Ta2B(101) covered by Pd(111) by ML-r2SCAN+rVV10 (remark: this method failed a lab check) → contact angle (CA) 0 deg
Ca2CdGeO5 in Cmc21, orthorhombic by ML-r²SCAN → effective hole mass along the crystallographic c axis 4 m₀
Hf4C3N in R-3m, rhombohedral by ML-r²SCAN → reflectivity at 550 nm 31 %
calcium niobium nitride Ca2NbN3 in C2/c, monoclinic by ML-r²SCAN → sound velocity v_T (shear mode) 4.0 km/s
Ba16Ru33O11F16 in R3, rhombohedral by ML-r2SCAN+U → ρ_calc 7.6 g/cm³
Mg3Y3V2O12 in I212121 by ML-r2SCAN+U → energy of the lowest non-ferromagnetic order relative to the ferromagnetic state 0 meV per magnetic atom
BaVAsO6 in R-3, rhombohedral by ML-r2SCAN+U → conduction-band effective mass parallel to the ab plane 1.0 m₀
Ba8AlInBi4P4 in I-42d, tetragonal by ML-DD-r2SCANH with spin-orbit coupling → lowest direct band-to-band transition energy minus band gap in DD-r2SCANH 0.04 eV
La-Ag-Zn-Ga compound LaAg2ZnGa in Imm2, orthorhombic by ML-r²SCAN → figure of merit ρλ along the optimal transport axis 11 ×10⁻¹⁶ Ω m²
Ta-Nb-V-Ru compound TaNbVRu in P4mm, tetragonal by ML-r²SCAN → imaginary part of the dielectric constant due to interband transitions at 3 eV 22
Ba-Ir-La compound BaIr2La2 in I4/mmm, tetragonal by ML-r²SCAN → bulk modulus under hydrostatic loading 57 GPa
La-Al-Mn compound La2Al3Mn in Pmm2, orthorhombic by ML-r²SCAN → reflectivity at 450 nm 51 %